These calculated values have been blurred a little, so none is exact

## beta-Ga2O3, (O_i + Al_Ga) complex
approximate HSE06 results
(+/0) charge transition level above the VBM: 1.21 eV

## wurtzite AlN [P6_3mc, no. 186], (V_N + Ca_Al) complex
approximate HSE06 results
(2+/+) charge transition level above the VBM: 1.34 eV

## monoclinic HfO2 [P2_1/c, no. 14], (Al_Hf + Al_Hf) complex
approximate HSE06 results
remark: the host may rearrange around Al_Hf–Al_Hf(+2); a lower state of Al_Hf–Al_Hf(+2) may be missing
(2+/0) charge transition level above the VBM: 0.33 eV

## monoclinic ordered Hf0.5Zr0.5O2 [Pc, no. 7], (La_Hf + F_O) complex, ordered alloy phase
approximate HSE06 results
remark: the host may rearrange around F_O–La_Hf(+2)
(2+/+) charge transition level above the VBM: 0.32 eV

## wurtzite BeO [P6_3mc, no. 186], (V_O + B_Be) complex
approximate HSE06 results
remark: B_Be–v_O can rearrange into a lower defect
(3+/+) charge transition level above the VBM: 3.77 eV

## α-Ge, (V_Ge + Sn_Ge) complex
approximate HSE06 results
(-/2-) charge transition level above the VBM: 0.26 eV

## wurtzite GaN, (N_i + Fe_Ga) complex
approximate HSE06 results
(+/0) charge transition level above the VBM: 1.63 eV

## monoclinic ZrO2 [P21/c], Ga on Zr's site next to Si on Zr's site
approximate HSE06 results
remark: the host may rearrange around Ga_Zr–Si_Zr(+1); the host may rearrange around Ga_Zr–Si_Zr(+2)
(2+/+) charge transition level above the VBM: 0.42 eV